Properties predicted by machine learning (not simulated directly):

At the ML-HSE06 level, a (22-1) slab of K<sub>3</sub>NaZnP<sub>14</sub> (potassium sodium zinc phosphide) in P1 (from the bulk band edges) shows a valence band maximum below the vacuum level of 4.74 eV.

According to ML-r2SCAN, the (211) surface of BaLa2PtO5 in P4/mbm (from the bulk band edges) has a valence band maximum below the vacuum level of 4.12 eV.

At the ML-HSE06 level, a (71-1) slab of Al<sub>4</sub>TiO<sub>8</sub> (aluminum titanium oxide) in C2/m (from the bulk band edges) shows a valence band maximum below the vacuum level of 9.17 eV.

At the ML-HSE06 level, Rb<sub>2</sub>HfIBr<sub>5</sub> (112) in I4mm (from the bulk band edges) shows a valence band maximum below the vacuum level of 6.79 eV.

According to ML-HSE06, BaSrMgSbAs (100) in Cmc2<sub>1</sub> (from the bulk band edges) has a valence band maximum below the vacuum level of 3.90 eV.

At the ML-HSE06 level, a (110) slab of PbTiO<sub>3</sub> (lead titanium oxide) in Cc (from the bulk band edges) shows a valence band maximum below the vacuum level of 6.23 eV.

According to ML-r²SCAN+U, CdSbAsO<sub>6</sub> (0001) in P-31c (from the bulk band edges) has a valence band maximum below the vacuum level of 7.26 eV.

At the ML-HSE06 level, the (013) surface of MgSiN2 in Pna21 (from the bulk band edges) shows a valence band maximum below the vacuum level of 6.30 eV.

According to ML-HSE06, CsPaTeO<sub>6</sub> (211) in Imma (from the bulk band edges) has a valence band maximum below the vacuum level of 6.97 eV.

According to ML-r2SCAN, the (011) surface of Lu4O5 in I212121 (from the bulk band edges) has a valence band maximum below the vacuum level of 3.35 eV.

At the ML-r2SCAN level, a (101) slab of Sr<sub>3</sub>Al<sub>2</sub>P<sub>4</sub> (strontium aluminum phosphide) in C2/c (from the bulk band edges) shows a valence band maximum below the vacuum level of 3.82 eV.

At the ML-HSE06 level, BaSO<sub>4</sub> (210) in Pnma (from the bulk band edges) shows a valence band maximum below the vacuum level of 8.68 eV.

At the ML-HSE06 level, a (102) slab of Cu<sub>2</sub>InGaS<sub>4</sub> (copper indium gallium sulfide) in I-4 (from the bulk band edges) shows a valence band maximum below the vacuum level of 5.92 eV.

According to ML-r²SCAN+rVV10, the (110) surface of Mg5Se3S2 in I4/mmm (from the bulk band edges) has a valence band maximum below the vacuum level of 5.30 eV.

At the ML-HSE06 level, a (111) slab of YMg<sub>3</sub>V<sub>4</sub>O<sub>12</sub> (yttrium magnesium vanadium oxide) in P1 (from the bulk band edges) shows a valence band maximum below the vacuum level of 5.72 eV.

According to ML-HSE06, a (01-1) slab of ZrTiAl<sub>4</sub>O<sub>10</sub> (zirconium titanium aluminum oxide) in P-1 (from the bulk band edges) has a valence band maximum below the vacuum level of 8.39 eV.

According to ML-HSE06, U<sub>2</sub>O<sub>3</sub>Cl<sub>4</sub> (100) in C2/m (from the bulk band edges) has a valence band maximum below the vacuum level of 8.08 eV.

According to ML-HSE06, the (101) surface of AgAl5Te8 in P-42m (from the bulk band edges) has a valence band maximum below the vacuum level of 5.59 eV.

At the ML-HSE06 level, Ca<sub>2</sub>MgNpS<sub>2</sub>N<sub>6</sub> (001) in I4/mmm (from the bulk band edges) shows a valence band maximum below the vacuum level of 5.40 eV.

According to ML-HSE06, La<sub>2</sub>PNSe<sub>4</sub> (11-1) in P2<sub>1</sub>/c (from the bulk band edges) has a valence band maximum below the vacuum level of 5.71 eV.

According to ML-r²SCAN+U, a (100) slab of Sr<sub>2</sub>ScBiO<sub>6</sub> (strontium scandium bismuth oxide) in C2/m (from the bulk band edges) has a valence band maximum below the vacuum level of 6.41 eV.

At the ML-HSE06 level, Rb<sub>2</sub>SiOSe<sub>2</sub> (100) in C2/m (from the bulk band edges) shows a valence band maximum below the vacuum level of 4.66 eV.

At the ML-HSE06 level, BaGe(AsO<sub>4</sub>)<sub>2</sub> (11-2) in C2/m (from the bulk band edges) shows a valence band maximum below the vacuum level of 9.02 eV.

According to ML-HSE06, Cr<sub>2</sub>(CO<sub>2</sub>)<sub>3</sub> (10-11) in R-3c (from the bulk band edges) has a valence band maximum below the vacuum level of 6.75 eV.

At the ML-r2SCAN level, Zn(HSeO<sub>3</sub>)<sub>2</sub> (010) in P2<sub>1</sub>/c (from the bulk band edges) shows a valence band maximum below the vacuum level of 7.40 eV.

According to ML-r2SCAN, Ag<sub>2</sub>HgSiS<sub>4</sub> (010) in Pc (from the bulk band edges) has a valence band maximum below the vacuum level of 6.03 eV.

According to ML-HSE06, Ni<sub>3</sub>Cu<sub>2</sub>Sc<sub>2</sub>O<sub>5</sub>S<sub>2</sub> (103) in I4/mmm (from the bulk band edges) has a valence band maximum below the vacuum level of 5.15 eV.

According to ML-HSE06, Sr<sub>5</sub>ZnTe<sub>3</sub>Se<sub>3</sub> (0001) in R-3 (from the bulk band edges) has a valence band maximum below the vacuum level of 5.71 eV.

According to ML-r2SCAN, Ra<sub>2</sub>CaC<sub>6</sub>O<sub>6</sub>N<sub>6</sub> (0001) in R-3 (from the bulk band edges) has a valence band maximum below the vacuum level of 5.79 eV.

At the ML-r2SCAN level, a (10-11) slab of Ga<sub>4</sub>C<sub>3</sub> (gallium carbide) in R-3m (from the bulk band edges) shows a valence band maximum below the vacuum level of 4.36 eV.

According to ML-r²SCAN+rVV10, C<sub>10</sub>H<sub>8</sub>Br<sub>2</sub>CdN<sub>2</sub> (101) in C2/c (from the bulk band edges) has a valence band maximum below the vacuum level of 6.40 eV.

According to ML-r2SCAN, Rb<sub>2</sub>Si<sub>3</sub>O<sub>7</sub> (10-11) in R-3m (from the bulk band edges) has a valence band maximum below the vacuum level of 5.19 eV.